Machine-learning estimates, not calculations

With ML-predicted HSE06, we obtain for interstitial C as a nearest neighbour of interstitial Cu in diamond cubic Si (space group Fd-3m) a binding energy (positive if they attract) (C_i(-1) + Cu_i(+1) → C_i–Cu_i(0)) of 1.38 eV. Calculations on substitutional Mn on the Ga site paired with C at an interstitial site at nearest-neighbour distance in wurtzite GaN (space group P63mc) with surrogate HSE06 (remark: shallow levels aren't counted) yield an energy of the 0/-1 transition below the conduction band bottom of 0.65 eV. With ML-predicted r2SCAN, we obtain for interstitial iron diffusion in WSe2 (space group P63/mmc) (bulk 2H, charge +1) a diffusion barrier of 0.97 eV. Calculations on S substituting for O beside Ca replacing a Zr atom in m-ZrO2 with estimated HSE06 yield a complex binding energy with E_F at mid-gap of 0.33 eV. Calculations on Ge on the Zn sublattice directly beside a single S atom replacing Zn in sphalerite (ZnS) with surrogate HSE06 (remark: shallow levels aren't counted) yield a transition level above valence band (0/-2) of 2.54 eV. Calculations on In on Ga's site next to Sr on Ga's site in zinc-blende GaP (space group F-43m) with ML-estimated HSE06 yield a binding energy of the complex formed via In_Ga(0) + Sr_Ga(0) → In_Ga–Sr_Ga(0) of 0.04 eV. Calculations on the interstitial Ga atom, q = +3 in ZnSe (zinc-blende) with surrogate r2SCAN yield a kinetic barrier to long-range diffusion of 1.24 eV. With surrogate HSE06, we obtain for Ba substituting for Zr with the La_Hf substitutional defect as its nearest neighbour in Hf0.5Zr0.5O2 in hafnia's polar orthorhombic form, with Hf and Zr in alternate (001) planes (remark: shallow levels aren't counted) a +2/+1 thermodynamic level (from VBM) of 0.55 eV. With ML-estimated HSE06, we obtain for the In_Y-F_i pair in C-type Y2O3 a binding energy (positive if they attract) (between neutral defects) of 0.18 eV. With surrogate r2SCAN, we obtain for interstitial As atoms [+1] in AlN (wurtzite) a migration enthalpy of 1.13 eV. With surrogate HSE06, we obtain for Ge on Ga's site next to a vacancy of O in InGaZnO4 (space group P2/m) (an ordered alloy) a binding energy associated with Ge_Ga(+1) + v_O(0) → Ge_Ga–v_O(+1) of 0.27 eV. With surrogate r2SCAN, we obtain for Zr migration by the vacancy mechanism in ZnO (space group P63mc) (wurtzite, on Zn's site, paired with a vacancy of Zn, charge 0) a diffusion barrier of 1.46 eV. With surrogate HSE06, we obtain for the Cr_i defect directly beside the Si vacancy in orthorhombic Si2N2O a binding energy for v_Si(0) + Cr_i(+1) → v_Si–Cr_i(+1) of 3.84 eV. Calculations on N migration by the interstitial mechanism in SiC (space group F-43m) (3C, charge +3) with estimated r2SCAN yield a long-range migration barrier of 2.28 eV. Calculations on the C_La-Zn_La complex in hexagonal La2O3 (space group P-3m1) with ML-HSE06 yield an energy gain upon C_La(+1) + Zn_La(-1) → C_La–Zn_La(0) of 0.78 eV. Calculations on the Al_Si-V_Si pair in TiSi2 (space group Fddd) (C54) with ML-r2SCAN yield an energy barrier for diffusion (excluding formation) of 1.04 eV. Calculations on Cd replacing a Hf atom next to a La atom occupying a Hf site in monoclinic HfO2 with surrogate HSE06 (remark: shallow levels aren't counted) yield a transition level above valence band (-1/-3) of 1.7 eV. With ML-estimated HSE06, we obtain for a nearest-neighbor pair of Ta at an Al site and Fe at an Al site in alpha-Al2O3 a binding energy of the -3 complex of 0.62 eV. With estimated HSE06, we obtain for the P_La substitutional defect and Ti substituting for Al on neighbouring sites in rhombohedral LaAlO3 (space group R-3c) (remark: shallow levels aren't counted) a thermodynamic +1/-1 level above the valence band of 3.96 eV. With ML-predicted r2SCAN, we obtain for the +1 state of the interstitial Re atom in ZnTe (zinc-blende) a migration enthalpy of 0.69 eV. With surrogate HSE06, we obtain for a complex of B in place of one Ga atom and Mo at a Ga site in monoclinic Ga2O3 a fixed-charge binding energy (q = +3) of 0.39 eV. Calculations on Pd atom at an interstitial site carrying total charge +2 in bulk hexagonal BN with ML-r2SCAN yield an energy barrier for diffusion (excluding formation) of 0.41 eV. With surrogate r2SCAN, we obtain for Ga on the Ti site paired with a Ti vacancy in TiC (rock-salt) an activation energy for migration of 5.13 eV. With ML-HSE06, we obtain for the B_Ca substitutional defect paired with Hf substituting for Ca at nearest-neighbour distance in fluorite CaF2 an energy released by the reaction B_Ca(-1) + Hf_Ca(0) → B_Ca–Hf_Ca(-1) of 1.47 eV. With ML-estimated HSE06, we obtain for an extra, interstitial hydrogen atom next to a potassium interstitial in alpha-quartz SiO2 (space group P3221) a charge-conserving binding energy for H_i(-1) + K_i(-1) → H_i–K_i(-2) of -0.38 eV. Calculations on the As_Si substitutional defect next to the C_N substitutional defect in beta-Si3N4 with ML-estimated HSE06 (remark: shallow levels aren't counted) yield a +2/+1 ionization level above the VBM of 0.32 eV. With estimated HSE06, we obtain for an oxygen atom at an interstitial site beside a copper atom occupying a gallium site in zinc-blende GaAs a neutral complex dissociation energy of 0.25 eV. With ML-estimated HSE06, we obtain for the C interstitial carrying total charge -1 in CdTe (space group F-43m) (zinc-blende) a kinetic barrier to long-range diffusion of 0.87 eV. With ML-HSE06, we obtain for In on the Be sublattice adjacent to the B-on-Be substitution in wurtzite BeO (remark: shallow levels aren't counted) a ε(0/-2) referenced to the valence band edge of 7.54 eV. With ML-predicted HSE06, we obtain for an extra, interstitial carbon atom beside silicon in place of one germanium atom in rutile GeO2 (remark: shallow levels aren't counted) a +1/0 level, VBM-referenced of 2.97 eV. With ML-estimated HSE06, we obtain for a complex of aluminum at an indium site and a Te_O substitution in bixbyite In2O3 a binding energy (positive if they attract) (Fermi level at mid-gap) of 1.05 eV. With surrogate HSE06, we obtain for Nb on interstitial sites carrying total charge 0 in Cu2O (space group Pn-3m) (cuprite) a migration barrier of 0.65 eV.